Estimated by a model fitted to DFT

With ML-estimated r2SCAN+rVV10, we obtain for the SrCaSn(100)/SrSb2O6(11-20) interface a work of separation of 1.98 J/m².